A fitted model's guesses for known or invented materials

Within ML-r2SCAN, the interface between ScRe<sub>2</sub> and Ge(100) is found to have an interfacial energy per unit area (γ<sub>int</sub>) of 0.36 J m-2.
Within ML-r2SCAN+rVV10, Y(0001) on top of ZrN(001) (remark: this method failed a lab check) is found to have a W<sub>sep</sub> of 2.30 J m-2.